ML-HSE06 hybrid DFT gives Ge31Sb8Se61 glass (remark: a learned potential made the glass) a predicted energy gap excluding band tails of 2.1 eV.

ML-r2SCAN, quasi-harmonic to first order predicts that BeCdO2 (Pbca, orthorhombic) has a mean linear thermal expansion coefficient at room temperature from r2SCAN of 7 ×10⁻⁶ K⁻¹.